Surrogate-model predictions

1. gold(001)/niobium carbide (110): surrogate r²SCAN+rVV10 (remark: this method has passed no lab check, and failed one on pairs that react) work of separation 2.86 J/m^2
2. NbPd3(001)/hafnium diselenide (0001): surrogate r²SCAN+rVV10 (remark: this method failed a lab check: work of separation) work of separation 1.19 J/m^2
3. magnesium(0001)/zinc gallate (001): surrogate r²SCAN+rVV10 (remark: this method failed a lab check: a work of adhesion's change between two substrates) work of separation 1.24 J/m^2
4. Sc3InN(100)/ThIr5(0001): surrogate r²SCAN+rVV10 work of separation 4.67 J/m^2
5. cobalt(II,III) oxide (100)/copper cadmium germanium selenide (001): surrogate r²SCAN+rVV10 work of separation 1.45 J/m^2
6. R-3m Bi(0001) on Fm-3m CaF2(111): surrogate r²SCAN+rVV10 (remark: this method failed a lab check: work of separation) work of separation 0.24 J/m^2
7. HfIr3(100)/dimolybdenum nitride (101): surrogate r²SCAN+rVV10 work of separation 5.73 J/m^2
8. TaNi3(010)/V3B4(112): surrogate r²SCAN+rVV10 work of separation 4.8 J/m^2
9. V3S(100)/zinc tungstate (010): surrogate r²SCAN+rVV10 (remark: this method failed a lab check: work of separation) work of separation 2.04 J/m^2
10. molybdenum diboride (10-14)/zinc(0001): surrogate r²SCAN+rVV10 work of separation 2.07 J/m^2
11. HgIn(10-14)/praseodymium dihydride (110): surrogate r²SCAN+rVV10 work of separation 1.46 J/m^2
12. Ti2AlN(10-10)/zirconium(10-10): surrogate r²SCAN+rVV10 work of separation 2.83 J/m^2
13. Sb2Te(0001)/chromium tribromide (0001): surrogate r²SCAN+rVV10 (remark: this method failed a lab check: work of separation) work of separation 0.24 J/m^2
14. Co2MnGe(110)/strontium titanate (110): surrogate r²SCAN+rVV10 (remark: this method failed a lab check: work of separation) work of separation 1.51 J/m^2
15. P-3m1 ZrTe2(0001) on P63/mmc Ti3SiC2(0001): surrogate r²SCAN+rVV10 work of separation 2.15 J/m^2
16. strontium(111)/ruthenium monosilicide (110): surrogate r²SCAN+rVV10 (remark: this method has passed no lab check, and failed one on pairs that react) work of separation 1.92 J/m^2
17. lithium telluride (110)/KLaTe2(10-14): surrogate r²SCAN+rVV10 work of separation 0.53 J/m^2
18. Pm-3m ScPd3(111) on P4/mmm NbIr(101): surrogate r²SCAN+rVV10 work of separation 4.24 J/m^2
19. yttrium hexaboride (111)/HoHg(111): surrogate r²SCAN+rVV10 work of separation 2.06 J/m^2
20. iridium monosilicide (010)/Sr2Ru3O10(100): surrogate r²SCAN+rVV10 work of separation 2.88 J/m^2
21. K2PtS2(011)/cadmium germanium arsenide (100): surrogate r²SCAN+rVV10 work of separation 0.48 J/m^2
22. Pt3Ge2(100)/SrMg(110): surrogate r²SCAN+rVV10 work of separation 3.31 J/m^2
23. indium monosulfide (010)/ScPtSb(110): surrogate r²SCAN+rVV10 work of separation 1.23 J/m^2
24. Nb4N5(100)/lithium(100): surrogate r²SCAN+rVV10 work of separation 2.59 J/m^2
25. rubidium hexachlorotellurate (100)/indium oxide (100): surrogate r²SCAN+rVV10 work of separation 0.81 J/m^2
26. LaRh2(111)/TiIr3(111): surrogate r²SCAN+rVV10 work of separation 3.76 J/m^2
27. R-3m Bi(01-12) on P-3m1 Ag2BaS2(0001): surrogate r²SCAN+rVV10 (remark: this method failed a lab check: work of separation) work of separation 0.61 J/m^2
28. I41md NbP(001) on P21/m MoTe2(001): surrogate r²SCAN+rVV10 work of separation 1.98 J/m^2
29. YbHg(110)/tungsten ditelluride (001): surrogate r²SCAN+rVV10 work of separation 1.12 J/m^2
30. vanadium(100)/dititanium nitride (110): surrogate r²SCAN+rVV10 work of separation 4.47 J/m^2
31. aluminum(110)/lutetium(0001): surrogate r²SCAN+rVV10 work of separation 2.78 J/m^2
32. Cmcm Fe3Al2Si4(001) on R-3m RbSmS2(0001): surrogate r²SCAN+rVV10 (remark: this method failed a lab check: work of separation) work of separation 0.35 J/m^2